Machine-learning estimates for possibly hypothetical materials (not calculations)

We ran ML-r²SCAN+rVV10 with HSE06 band edges on a tetragonal HfH$_2$(112)/orthorhombic AlInN$_2$(100) [wurtzite (11-20)] stack, lattice match 2 (remark: this method failed a lab check) and found that its φ$_{Bn}$ is 0.36 eV.

When an orthorhombic Pt$_3$Ge$_2$(100)/tetragonal Cu$_2$HgGeS$_4$(110) stack is calculated with ML-r²SCAN+rVV10 with HSE06 band edges (remark: this method failed a lab check), the φ$_{Bn}$ is 0.41 eV.

When a hexagonal MoC(10-10)/orthorhombic GeSe(001) stack is calculated with ML-r²SCAN+rVV10 with HSE06 band edges (remark: this method failed a lab check), the φ$_{Bn}$ is 0.86 eV.

We ran ML-r²SCAN+rVV10 with HSE06 band edges on a hexagonal Nb$_2$GaC(0001)/cubic HfO$_2$(111) stack (remark: this method failed a lab check) and found that its φ$_{Bn}$ is 1.43 eV.

When a tetragonal La$_2$BiO$_2$(101)/orthorhombic Sr$_3$SiO(100) stack is calculated with ML-r²SCAN+rVV10 with HSE06 band edges (remark: this method failed a lab check), the φ$_{Bn}$ is 0.74 eV.

We ran ML-r²SCAN+rVV10 with HSE06 band edges on a tetragonal TiAl(101)/orthorhombic Sc$_2$S$_3$(001) stack, lattice match 2 (remark: this method failed a lab check) and found that its φ$_{Bn}$ is 0.13 eV.

When Pm-3n Nb3Au(111) on P63/mmc BN(0001), fit 2 is calculated with ML-r²SCAN+rVV10 with HSE06 band edges (remark: this method failed a lab check), the φ$_{Bn}$ is 1.84 eV.

We ran ML-r²SCAN+rVV10 with HSE06 band edges on Pm-3m TiTc(110) on Fd-3m La2Zr2O7(110) (remark: this method failed a lab check) and found that its φ$_{Bn}$ is 1.68 eV.

When P6₃/mmc Ti₃Al(0001) on top of R3̄m RbLaS₂(101̄4), lattice match 2 is calculated with ML-r²SCAN+rVV10 with HSE06 band edges (remark: this method failed a lab check), the φ$_{Bn}$ is 0.33 eV.

We ran ML-r²SCAN+rVV10 with HSE06 band edges on a cubic Cu(111)/cubic AgCl(110) stack, lattice match 2 (remark: this method failed a lab check) and found that its φ$_{Bn}$ is 0.88 eV.

We ran ML-r²SCAN+rVV10 with HSE06 band edges on Fm-3m Au(111) on F-43m AlP(110) (remark: this method failed a lab check) and found that its φ$_{Bn}$ is 0.91 eV.

When a cubic Nb(100)/rhombohedral LiNbO$_3$(11-20) stack is calculated with ML-r²SCAN+rVV10 with HSE06 band edges (remark: this method failed a lab check), the φ$_{Bn}$ is 0.70 eV.

We ran ML-r²SCAN+rVV10 with HSE06 band edges on a cubic Rh$_2$P(111)/cubic GaAs(111)A stack, lattice match 3 (remark: this method failed a lab check) and found that its φ$_{Bn}$ is 0.86 eV.

When a cubic PtIn$_2$(111)/cubic RuS$_2$(100) stack is calculated with ML-r²SCAN+rVV10 with HSE06 band edges (remark: this method failed a lab check), the φ$_{Bn}$ is 0.28 eV.

We ran ML-r²SCAN+rVV10 with HSE06 band edges on a trigonal TiTe$_2$(0001)/orthorhombic TlF$_3$(010) stack (remark: this method failed a lab check) and found that its φ$_{Bn}$ is -0.37 eV.

We ran ML-r²SCAN+rVV10 with HSE06 band edges on an orthorhombic CoB(001)/cubic SnF$_3$(111) stack, lattice match 2 (remark: this method failed a lab check) and found that its φ$_{Bn}$ is 1.57 eV.

We ran ML-r²SCAN+rVV10 with HSE06 band edges on a tetragonal ZrS(001)/HfO$_2$(110) (Pca2$_1$) stack (remark: this method failed a lab check) and found that its φ$_{Bn}$ is 1.71 eV.

We ran ML-r²SCAN+rVV10 with HSE06 band edges on P21/m Ta2Se3(10-1) on R-3m NaHF2(01-12) (remark: this method failed a lab check) and found that its φ$_{Bn}$ is 3.62 eV.

We ran ML-r²SCAN+rVV10 with HSE06 band edges on a tetragonal CuAl$_2$(101)/tetragonal CdGeAs$_2$(110) stack, lattice match 2 (remark: this method failed a lab check) and found that its φ$_{Bn}$ is -0.08 eV.

When a cubic Cs(110)/orthorhombic CdP$_2$(100) stack, lattice match 2 is calculated with ML-r²SCAN+rVV10 with HSE06 band edges (remark: this method failed a lab check), the φ$_{Bn}$ is 0.68 eV.

We ran ML-r²SCAN+rVV10 with HSE06 band edges on a tetragonal Ba$_2$Nb$_5$O$_9$(001)/tetragonal SnF$_4$(001) stack (remark: this method failed a lab check) and found that its φ$_{Bn}$ is 0.06 eV.

When Fm-3m Al(111) on P-3m1 SrMg2N2(0001) is calculated with ML-r²SCAN+rVV10 with HSE06 band edges (remark: this method failed a lab check), the φ$_{Bn}$ is 1.42 eV.

When a hexagonal WC(10-10)/rhombohedral B$_6$As(10-11) stack is calculated with ML-r²SCAN+rVV10 with HSE06 band edges (remark: this method failed a lab check), the φ$_{Bn}$ is 1.28 eV.

When a cubic Ta(100)/cubic ZnSe(100) stack, lattice match 2 is calculated with ML-r²SCAN+rVV10 with HSE06 band edges (remark: this method failed a lab check), the φ$_{Bn}$ is 1.08 eV.

We ran ML-r²SCAN+rVV10 with HSE06 band edges on a cubic HoS(100)/hexagonal GaN(11-20) stack (remark: this method failed a lab check; 4f levels left out) and found that its φ$_{Bn}$ is 0.75 eV.

When Fm-3m Al(100) on Pm-3m KMgH3(110) is calculated with ML-r²SCAN+rVV10 with HSE06 band edges (remark: this method failed a lab check), the φ$_{Bn}$ is 0.66 eV.

When a monoclinic CuAl(001)/orthorhombic Sr$_2$SnS$_4$(100) stack, lattice match 2 is calculated with ML-r²SCAN+rVV10 with HSE06 band edges (remark: this method failed a lab check), the φ$_{Bn}$ is 0.91 eV.

We ran ML-r²SCAN+rVV10 with HSE06 band edges on a rhombohedral NiS(02-21)/orthorhombic Sb$_2$S$_3$(101) stack (remark: this method failed a lab check) and found that its φ$_{Bn}$ is 0.71 eV.

We ran ML-r²SCAN+rVV10 with HSE06 band edges on Fm-3m Al(100) on R-3c CaCO3(0001) (remark: this method failed a lab check) and found that its φ$_{Bn}$ is 3.01 eV.

We ran ML-r²SCAN+rVV10 with HSE06 band edges on P6/mmm YSi2(10-10) on Pmmm KAuO2(010) (remark: this method failed a lab check) and found that its φ$_{Bn}$ is 1.85 eV.

We ran ML-r²SCAN+rVV10 with HSE06 band edges on a hexagonal TaS$_2$(0001)/SiSn(110) (F-43m) stack (remark: this method failed a lab check) and found that its φ$_{Bn}$ is 0.32 eV.

We ran ML-r²SCAN+rVV10 with HSE06 band edges on a hexagonal Nb$_4$AlC$_3$(0001)/orthorhombic BaTiO$_3$(010) stack (remark: this method failed a lab check) and found that its φ$_{Bn}$ is 0.17 eV.